Machine-learning estimates, not calculations

## θ-Al2O3, Te replacing an O atom next to a Ti_Al substitution
ML-HSE06 results
remark: shallow levels aren't counted
transition level above valence band (+4/+3): 0.14 eV

## orthorhombic Si2N2O, vacancy-mediated C_N (V_N partner) [0]
surrogate HSE06 results
diffusion barrier: 4.6 eV

## litharge-type SnO, 0 state of Cr in interstitial configuration
ML-predicted HSE06 results
hopping barrier for long-range diffusion: 0.92 eV

## HfO2 in Pca21, V_Hf-O_i complex
estimated HSE06 results
binding energy (positive if they attract) (v_Hf(-4) + O_i(0) → v_Hf–O_i(-4)): 1.3 eV